Machine-learning estimates, not calculations

Q: What does ML-predicted r2SCAN+rVV10 give for Cd (0001) grown on hexagonal La (0001)?
A: The work of separation per unit area is 1.73 J m-2.

Q: What does ML-predicted r2SCAN+rVV10 give for Pm-3m YPd3(100) on I-42d CuInSe2(101) (remark: this method failed a lab check: work of separation)?
A: The work of separation per unit area is 1.96 J m-2.

Task: estimate the ML-predicted r2SCAN+rVV10 result for Cr (110) grown on TiRe (110).
Answer: work of separation per unit area 5.23 J m-2

Task: estimate the ML-predicted r2SCAN+rVV10 result for P63/mmc Zr(10-11) on R-3 SbI3(10-11) (remark: this method failed a lab check: work of separation).
Answer: work of separation per unit area 2.74 J m-2

Q: What does ML-predicted r2SCAN+rVV10 give for Im-3m Nb(110) on Pnnm NiSb2(010)?
A: The work of separation per unit area is 2.48 J m-2.

Task: estimate the ML-predicted r2SCAN+rVV10 result for orthorhombic BaTiO3 (100) grown on cubic SrZrO3 (100).
Answer: work of separation per unit area 3.13 J m-2

Q: What does ML-predicted r2SCAN+rVV10 give for Fm-3m NiSi2(110) on Pm-3m SrMg(110)?
A: The work of separation per unit area is 1.91 J m-2.

Q: What does ML-predicted r2SCAN+rVV10 give for Ta3S2 (010) grown on Nb (110)?
A: The work of separation per unit area is 2.25 J m-2.

Task: estimate the ML-predicted r2SCAN+rVV10 result for Pm-3m VTc(111) on P-3m1 CaMg2Bi2(0001) (remark: this method failed a lab check: work of separation).
Answer: work of separation per unit area 2.31 J m-2

Task: estimate the ML-predicted r2SCAN+rVV10 result for ZrGe2 (010) grown on La3TaO7 (001) (remark: this method failed a lab check: work of separation).
Answer: work of separation per unit area 2.02 J m-2

Q: What does ML-predicted r2SCAN+rVV10 give for NiAs (10-10) grown on ZnSnF6 (01-12) (remark: this method failed a lab check: work of separation)?
A: The work of separation per unit area is 0.33 J m-2.

Q: What does ML-predicted r2SCAN+rVV10 give for Ni3S2 (10-11) grown on DyNiSb (100) (remark: this method failed a lab check: work of separation)?
A: The work of separation per unit area is 1.93 J m-2.